formula; method; remark; electron barrier from the first layer into the second [eV]
interface of InGaSb (In content 31.25%) with In₀.₆₈₇₅Al₀.₀₆₂₅Ga₀.₂₅As (substrate: InAs(110)); ML-HSE06 + SOC; this method failed a lab check; -0.86
interface of In₀.₁₈₇₅Al₀.₁₂₅Ga₀.₆₈₇₅As₀.₈₁₂₅P₀.₁₈₇₅ with Al₀.₂₅Ga₀.₇₅As₀.₃₇₅P₀.₆₂₅ (substrate: GaAs(110)); ML-HSE06 + SOC; this method failed a lab check; 0.18
In0.6875Ga0.3125As/In0.8125Al0.1875P on GaAs(001); ML-HSE06 + SOC; this method failed a lab check; 0.64
interface of InGaP (In content 56.25%) with In₀.₆₂₅Al₀.₃₁₂₅Ga₀.₀₆₂₅P (substrate: GaAs(001)); ML-HSE06 + SOC; this method failed a lab check; 0.19
interface of ZnCdSe (Zn content 37.5%) with In₀.₉₃₇₅Al₀.₀₆₂₅As₀.₉₃₇₅P₀.₀₆₂₅ (substrate: In₀.₅₆₂₅Al₀.₄₃₇₅As(001)); ML-HSE06 + SOC; this method failed a lab check; -0.23
In0.5625Ga0.4375As0.25P0.75/GaAs0.5Sb0.5 on In0.5625Ga0.4375P(001); ML-HSE06 + SOC; this method failed a lab check; 0.21
interface of AlGaAs (Al content 62.5%) with GaAsP (P content 12.5%) (substrate: GaAs(110)); ML-HSE06 + SOC; this method failed a lab check; -0.25
interface of InGaAs (In content 12.5%) with GaPSb (Sb content 50%) (substrate: GaP(001)); ML-HSE06 + SOC; this method failed a lab check; -0.03
interface of Al₀.₆₈₇₅Ga₀.₃₁₂₅As₀.₈₇₅Sb₀.₁₂₅ with In₀.₂₅Ga₀.₇₅As₀.₃₁₂₅P₀.₆₈₇₅ (substrate: GaAs(110)); ML-HSE06 + SOC; this method failed a lab check; -0.06
interface of Hg₀.₁₈₇₅Cd₀.₂₅Mg₀.₅₆₂₅Te with CdTe (substrate: CdTe(001)); ML-HSE06 + SOC; this method failed a lab check; -0.23
interface of Hg₀.₂₅Mg₀.₇₅S₀.₅₆₂₅Te₀.₄₃₇₅ with AlGaSb (Al content 75%) (substrate: GaSb(001)); ML-HSE06 + SOC; this method failed a lab check; 0.74
interface of In₀.₅Ga₀.₅As₀.₅₆₂₅Sb₀.₄₃₇₅ with AlAsSb (Sb content 93.75%) (substrate: InAs(001)); ML-HSE06 + SOC; this method failed a lab check; 1.00
interface of ZnCdSe (Zn content 56.25%) with Al₀.₃₁₂₅Ga₀.₆₈₇₅As₀.₇₅Sb₀.₂₅ (substrate: InP(001)); ML-HSE06 + SOC; this method failed a lab check; 0.35
interface of Al₀.₂₅Ga₀.₇₅As₀.₆₈₇₅P₀.₃₁₂₅ with In₀.₆₈₇₅Al₀.₃₁₂₅As₀.₅P₀.₅ (substrate: GaAs(001)); ML-HSE06 + SOC; this method failed a lab check; -0.25
interface of Zn₀.₇₅Cd₀.₂₅S₀.₅Te₀.₅ with In₀.₁₈₇₅Al₀.₈₁₂₅As₀.₁₈₇₅Sb₀.₈₁₂₅ (substrate: GaSb(001)); ML-HSE06 + SOC; this method failed a lab check; 0.59
interface of InAlAs (In content 25%) with AlGaAs (Al content 25%) (substrate: In₀.₈₁₂₅Ga₀.₁₈₇₅P(110)); ML-HSE06 + SOC; this method failed a lab check; -0.44
interface of In₀.₄₃₇₅Ga₀.₅₆₂₅As₀.₉₃₇₅Sb₀.₀₆₂₅ with GaAsSb (Sb content 68.75%) (substrate: InP(001)); ML-HSE06 + SOC; this method failed a lab check; 0.57
Al0.875Ga0.125Sb/In0.9375Al0.0625As0.8125Sb0.1875 on InAs(001); ML-HSE06 + SOC; this method failed a lab check; -1.25
interface of ZnSe with Zn₀.₃₁₂₅Mg₀.₆₈₇₅S₀.₅Se₀.₅ (substrate: GaAs(110)); ML-HSE06 + SOC; this method failed a lab check; 0.31
GaAs0.25Sb0.75/MgS0.3125Se0.6875 on GaAs(110); ML-HSE06 + SOC; this method failed a lab check; 0.36
interface of Ge with In₀.₁₈₇₅Ga₀.₈₁₂₅As₀.₉₃₇₅P₀.₀₆₂₅ (substrate: Ge(110)); ML-HSE06 + SOC; this method failed a lab check; -0.10
interface of AlAsSb (Sb content 50%) with In₀.₆₂₅Ga₀.₃₇₅As₀.₆₂₅Sb₀.₃₇₅ (substrate: GaAs(110)); ML-HSE06 + SOC; this method failed a lab check; -0.26
In0.3125Al0.6875P/Al0.5Ga0.5As on GaAs(001); ML-HSE06 + SOC; this method failed a lab check; 0.40
interface of InAs with InGaAs (In content 25%) (substrate: GaP(001)); ML-HSE06 + SOC; this method failed a lab check; 0.58
In0.1875Al0.125Ga0.6875Sb/In0.1875Al0.0625Ga0.75As0.5Sb0.5 on In0.125Al0.875Sb(001); ML-HSE06 + SOC; this method failed a lab check; -0.45
interface of InAlP (In content 81.25%) with AlAs (substrate: InP(110)); ML-HSE06 + SOC; this method failed a lab check; 0.28
interface of In₀.₁₂₅Al₀.₈₇₅As₀.₃₇₅Sb₀.₆₂₅ with In₀.₃₁₂₅Al₀.₆₈₇₅As₀.₃₇₅Sb₀.₆₂₅ (substrate: In₀.₂₅Al₀.₇₅Sb(001)); ML-HSE06 + SOC; this method failed a lab check; -0.04
ZnS0.3125Te0.6875/ZnSe on GaAs(110); ML-HSE06 + SOC; this method failed a lab check; -0.34
interface of GaAsP (P content 43.75%) with SiGe (Ge content 93.75%) (substrate: GaAs(001)); ML-HSE06 + SOC; this method failed a lab check; -0.23
interface of In₀.₈₁₂₅Al₀.₁₂₅Ga₀.₀₆₂₅As with InAlAs (In content 81.25%) (substrate: InP(001)); ML-HSE06 + SOC; this method failed a lab check; 0.09
interface of In₀.₆₂₅Al₀.₃₇₅As₀.₈₁₂₅P₀.₁₈₇₅ with AlAsSb (Sb content 31.25%) (substrate: InP(001)); ML-HSE06 + SOC; this method failed a lab check; 0.35
interface of ZnSe with ZnMgSe (Zn content 75%) (substrate: GaAs(110)); ML-HSE06 + SOC; this method failed a lab check; 0.08